Estimated by a model fitted to DFT

{"compound": "Ta(110) on CaTiO3(100) (orthorhombic perovskite structure)", "method": "ML-estimated r2SCAN+rVV10", "remark": "this method failed a lab check: a work of adhesion's change between two substrates", "work of separation W_sep [J/m²]": 2.12}
{"compound": "P-6m2 WN(10-12) on Fd-3m ZnFe2O4(100)", "method": "ML-estimated r2SCAN+rVV10", "remark": "this method failed a lab check: work of separation", "work of separation W_sep [J/m²]": 3.54}
{"compound": "Cu2SnTe3(101) [Imm2] grown on Mg(0001) [P63/mmc]", "method": "ML-estimated r2SCAN+rVV10", "work of separation W_sep [J/m²]": 0.91}
{"compound": "P21/m TiS3(001) on F-43m CdSe(110)", "method": "ML-estimated r2SCAN+rVV10", "work of separation W_sep [J/m²]": 0.24}
{"compound": "RuB2(210) covered by Ru(0001)", "method": "ML-estimated r2SCAN+rVV10", "remark": "this method has passed no lab check, and failed one on pairs that react", "work of separation W_sep [J/m²]": 4.26}
{"compound": "Hf2Te(001) [C2/m] grown on CaAg(010) [Cmcm]", "method": "ML-estimated r2SCAN+rVV10", "work of separation W_sep [J/m²]": 0.96}
{"compound": "Mg(0001) [P63/mmc] grown on SrMg2Sb2(10-11) [P-3m1]", "method": "ML-estimated r2SCAN+rVV10", "remark": "this method failed a lab check: work of separation", "work of separation W_sep [J/m²]": 0.57}
{"compound": "Au(001) on AlF3(11−20) (rhombohedral trifluoride structure)", "method": "ML-estimated r2SCAN+rVV10", "remark": "this method failed a lab check: a work of adhesion's change between two substrates", "work of separation W_sep [J/m²]": 0.29}
{"compound": "CdO(100) [Fm-3m] grown on GeS(001) [Pnma]", "method": "ML-estimated r2SCAN+rVV10", "work of separation W_sep [J/m²]": 0.76}
{"compound": "YSi2(10-10) [P6/mmm] grown on MgGeP2(001) [I-42d]", "method": "ML-estimated r2SCAN+rVV10", "remark": "this method failed a lab check: work of separation", "work of separation W_sep [J/m²]": 1.75}
{"compound": "IrO2(100) [P42/mnm] grown on ZnSnSb2(110) [I-42d]", "method": "ML-estimated r2SCAN+rVV10", "remark": "this method failed a lab check: work of separation", "work of separation W_sep [J/m²]": 1.98}
{"compound": "RhTe(10-11) [P63/mmc] grown on MgAu(100) [Pm-3m]", "method": "ML-estimated r2SCAN+rVV10", "work of separation W_sep [J/m²]": 2.46}
{"compound": "R-3m SrCN2(01-12) on Pmc21 AlInN2(100) [wurtzite (11-20)]", "method": "ML-estimated r2SCAN+rVV10", "work of separation W_sep [J/m²]": 1.08}
{"compound": "Cr2AlC(10-10) [P63/mmc] grown on TiO(20-1) [C2/m]", "method": "ML-estimated r2SCAN+rVV10", "work of separation W_sep [J/m²]": 1.74}
{"compound": "Nb3Se4(10-10) [P63/m] grown on TmAu(110) [Pm-3m]", "method": "ML-estimated r2SCAN+rVV10", "work of separation W_sep [J/m²]": 2}
{"compound": "P21/m Pt6Si5(001) on Fm-3m Ag(100)", "method": "ML-estimated r2SCAN+rVV10", "work of separation W_sep [J/m²]": 2.35}